Al(111)/orthorhombic perovskite-type SrSnO3(001) interface
functional: ML-r²SCAN+rVV10
remark: this method failed a lab check
work of adhesion (capped at twice the metal surface energy): 2.07 J/m²

C10H8FNO4 [P-1, No. 2]
functional: ML-DFT-HSE06
magnetic moment per atom: 0.000 μB per atom

WMgC [P2_1/c, No. 14]
functional: ML-DFT-r2SCAN
highest plasma frequency ωp in any direction: 3.91 eV

IrGe [Pnma, No. 62]
functional: ML-DFT-r2SCAN
Js: 0.021 T

SrMn5Zn5In2 [Fmmm, No. 69]
functional: ML-DFT-r2SCAN
imaginary part of the interband dielectric function at 3 eV: 12.3

BaSr2W3Se6O24 [P-1, No. 2]
functional: ML-DFT-r2SCAN
E(VB) − E(VB−1): 0.005 eV

Na3Ca3Cu2F14 [P4bm, No. 100]
functional: ML-r²SCAN+U
hydrostatic bulk modulus: 60 GPa

GaAs3O9 [Cc, No. 9]
functional: ML-DFT-r2SCAN
maximum longitudinal piezoelectric stress coefficient: 0.30 C m⁻²

Na3Al2(PO4)3 [Cc, No. 9]
functional: ML-r²SCAN shifted to the HSE06 gap
predicted absorption onset energy minus bandgap: 1.199 eV

ZrRh4Al3 [I4/mmm, No. 139]
functional: ML-DFT-r2SCAN
imaginary part of the interband dielectric function at 0.5 eV: 28.8

Bi5O2Se5 [C2/m]
functional: ML-DFT-r2SCAN
Debye temperature: 158 K

Ba5P2O2 [Ima2, No. 46], N-on-O substitution
functional: ML-r²SCAN+rVV10, against HSE06's band edges
deepest defect transition level, from the nearer of the VBM and CBM: 0.63 eV

Mg2Ru2Ba3 [C2/m, No. 12]
functional: ML-DFT-r2SCAN
density of states at the Fermi level: 0.585 per eV per atom

RbBi(SnO3)2 [C2/c, No. 15]
functional: ML-r²SCAN shifted to the HSE06 gap
ideal PCE at 0.5 μm absorber thickness (direct transitions only): 0.3 %

Mn2CuSi [P21/m]
functional: ML-DFT-r2SCAN
transverse contraction ratio: 0.262

Zn2SnSiN4 [I-4, No. 82]
functional: ML-DFT-r2SCAN
phonon free energy Fph(1000 K): -173 meV/atom